Estimated by a model fitted to DFT

We ran surrogate r2SCAN+rVV10 on hexagonal La10Si8O3(10-10) grown on trigonal SrSb2O6(11-20) (remark: this method failed a lab check: work of separation) and found that its work of separation is 2.79 J/m².
We ran surrogate r2SCAN+rVV10 on rhombohedral Pt2Te3(0001) grown on scheelite HfGeO4(001) (remark: this method failed a lab check: work of separation) and found that its work of separation is 0.35 J/m².
When P-3m1 Sc2C(01-11) on Immm Nb3B4(001) is calculated with surrogate r2SCAN+rVV10, the work of separation is 4.22 J/m².
We ran surrogate r2SCAN+rVV10 on K(110) on SiO2(110) (rutile structure) (remark: this method failed a lab check: a work of adhesion's change between two substrates) and found that its work of separation is 0.89 J/m².
We ran surrogate r2SCAN+rVV10 on B2 TlCl(100) grown on rhombohedral RbNdO2(0001) and found that its work of separation is 0.44 J/m².
When γ-Ca2GeO4(010) grown on hexagonal ZnO(11-20) is calculated with surrogate r2SCAN+rVV10, the work of separation is 1.21 J/m².
When Ta(110) deposited on CeO2(111) (fluorite structure) is calculated with surrogate r2SCAN+rVV10 (remark: this method failed a lab check: a work of adhesion's change between two substrates), the work of separation is 3.17 J/m².
When cubic MgAg(100) grown on cubic Co2MnSi(111) is calculated with surrogate r2SCAN+rVV10, the work of separation is 2.96 J/m².
We ran surrogate r2SCAN+rVV10 on orthorhombic Cr3C2(001) grown on orthorhombic AgCuS(010) (remark: this method failed a lab check: work of separation) and found that its work of separation is 2.65 J/m².
We ran surrogate r2SCAN+rVV10 on hexagonal Hf2S(0001) grown on trigonal CaMg2N2(0001) (remark: this method failed a lab check: work of separation) and found that its work of separation is 2.16 J/m².
We ran surrogate r2SCAN+rVV10 on Cu(001) on TiO2(110) (rutile structure) (remark: this method failed a lab check: a work of adhesion's change between two substrates) and found that its work of separation is 1.4 J/m².
When cubic LaSb(100) grown on hexagonal close-packed Os(0001) is calculated with surrogate r2SCAN+rVV10, the work of separation is 2.57 J/m².
When trigonal Ho2O2Se(01-11) grown on orthorhombic LaGaO3(100) is calculated with surrogate r2SCAN+rVV10, the work of separation is 1.18 J/m².
We ran surrogate r2SCAN+rVV10 on cubic PtAl(100) grown on tetragonal AgTaF6(001) (remark: this method failed a lab check: work of separation) and found that its work of separation is 1.23 J/m².
When P-3m1 Ta2C(0001) on I4/mmm Gd2BiO2(001) is calculated with surrogate r2SCAN+rVV10, the work of separation is 3.1 J/m².
When cubic YSb(100) grown on cubic Laves phase MgCu2(111) is calculated with surrogate r2SCAN+rVV10, the work of separation is 1.79 J/m².
When hexagonal TiB2(10-12) grown on orthorhombic SnS(100) is calculated with surrogate r2SCAN+rVV10 (remark: this method failed a lab check: work of separation), the work of separation is 1.98 J/m².
We ran surrogate r2SCAN+rVV10 on monoclinic CuAl(11-2) grown on tetragonal SrHCl(001) (remark: this method failed a lab check: work of separation) and found that its work of separation is 0.38 J/m².
When AgMg(110) deposited on HfO2(001) (tetragonal zirconia structure) is calculated with surrogate r2SCAN+rVV10 (remark: this method failed a lab check: a work of adhesion's change between two substrates), the work of separation is 1.05 J/m².
When Fm-3m Co2MnGa(110) on I-42d CuInS2(110) is calculated with surrogate r2SCAN+rVV10 (remark: this method failed a lab check: work of separation), the work of separation is 1.77 J/m².
When hexagonal CuS(0001) grown on orthorhombic SrSn(010) is calculated with surrogate r2SCAN+rVV10, the work of separation is 1.59 J/m².
We ran surrogate r2SCAN+rVV10 on rhombohedral As(0001) grown on rhombohedral Ga2O3(0001) (remark: this method failed a lab check: work of separation) and found that its work of separation is 0.44 J/m².
When cubic BaNbO3(110) grown on monoclinic Ta2Se3(10-1) is calculated with surrogate r2SCAN+rVV10, the work of separation is 0.95 J/m².
We ran surrogate r2SCAN+rVV10 on CuAu(101) deposited on YTaO4(010) (M′-fergusonite structure) (remark: this method failed a lab check: a work of adhesion's change between two substrates) and found that its work of separation is 0.69 J/m².